YScN2 (R-3m), at 300 K; ML-r2SCAN; percent of lattice heat conduction due to interband phonon tunneling: 2.2
InRu₆Zn (P4/mmm, No. 123); ML-r2SCAN; E-modulus: 222 GPa
ordered Hf₁.₅Ti₁.₅Fe₄Ir (P4/mmm, No. 123); ML-OFR2; Fermi-level spin polarization magnitude: 17.6 %
F₁₈Na₆NbSn₂ (P-3m1, No. 164); ML-r2SCAN; crystal binding energy relative to isolated atoms: 4.27 eV atom⁻¹
Ag₄AuZn₈ (Pmm2, No. 25); ML-r2SCAN; Fermi-level density of states: 0.231 per eV per atom
La₂O₄Zn (Cmce, No. 64); ML-r2SCAN; C11: 223 GPa
Ba2CrF8 (C2/m); ML-r2SCAN shifted to the HSE06 gap; n∞: 1.555
ordered K₁.₅Li₁.₅LuF₆ (P-3m1, No. 164), T/K = 300; ML-r2SCAN; median mean free path of heat-carrying phonons: 10.3 nm
AlPdAuCu (C2/m); ML-r2SCAN; Im ε_inter at ħω = 0.75 eV: 36.3
Al₃Ba₄N₂O₆Pd (I-42m, No. 121); ML-r2SCAN; r2SCAN gap without SOC: 0.34 eV
La3Zn6Cr6CdO33 (P1); ML-r2SCAN+U; C44: 20.7 GPa
In₂MgPd (Cmcm, No. 63); ML-r2SCAN; C12: 60 GPa
SiSn4GePt4 (Pna21); ML-r2SCAN; Im ε_inter at ħω = 1.25 eV: 28.1
Ba2Au6Ga (P-3m1); ML-r2SCAN; maximum plasma frequency: 4.71 eV
FeLi₂S₅Sc₂ (I4/mmm, No. 139); ML-r2SCAN; cell volume per atom: 17.5 Å3/atom
Mg₄PtSn₄ (I4/mmm, No. 139); ML-r2SCAN; L*: 87.5